Neural-network predictions for possibly hypothetical materials (not first-principles results):

Calculations on rhombohedral W8Ga3 [No. 166] with ML-DFT (PBEsol) yield a G of 118 GPa.

With ML-r2SCAN+rVV10, we obtain for rhombohedral Ag2SnSe2 [No. 166] a G of 17 GPa.